Task: estimate the ML-HSE06 result for Na3YbF7 in Cm.
Answer: predicted band gap 2.2 eV

Q: What does ML-HSE06 give for BaPb₅S₆ in C2/m?
A: The predicted band gap is 1.6 eV.

Task: estimate the ML-HSE06 result for BaYCu₄Ge₂ in P6̄m2.
Answer: predicted band gap 0.0 eV

Task: estimate the ML-HSE06 result for Mn₂Tl₄TeSeO₁₂ in P1̄.
Answer: predicted band gap 2.4 eV

Q: What does ML-HSE06 give for Li₂LaYS₄O₁₆ in C2/c?
A: The predicted band gap is 7.4 eV.

Task: estimate the ML-HSE06 result for Mg₃IrCu in Cmcm.
Answer: predicted band gap 0.0 eV

Task: estimate the ML-HSE06 result for SbSF in P3m1.
Answer: predicted band gap 1.9 eV

Q: What does ML-HSE06 give for LaGdMg₄P₂N₈ in P1?
A: The predicted band gap is 3.7 eV.

Q: What does ML-GW (G₀W₀@r²SCAN) give for Na₂UB₂O₇ in Cm?
A: The predicted band gap is 5.3 eV.

Q: What does ML-GW (G₀W₀@r²SCAN) give for K3Rb5Te3Se in Pnma?
A: The predicted band gap is 3.6 eV.

Q: What does ML-HSE06 give for Y₄AuSe₂ in Ibam?
A: The predicted band gap is 0.0 eV.

Task: estimate the ML-HSE06+D3 result for Cd₅Zn(OH)As₅Cl in Pm.
Answer: predicted band gap 0.4 eV

Task: estimate the ML model of an optimally tuned hybrid with spin-orbit coupling result for K3Rb2Bi5O10 in P21.
Answer: predicted band gap 3.7 eV

Task: estimate the ML-HSE06 result for palladium diselenide in P3̄m1.
Answer: predicted band gap 0.0 eV

Q: What does ML-HSE06 give for Be3GeSiSeN4 in Imm2?
A: The predicted band gap is 3.5 eV.

Q: What does ML-evGW0 give for Fe8In3RuTa4O28 in P1?
A: The predicted band gap is 1.7 eV.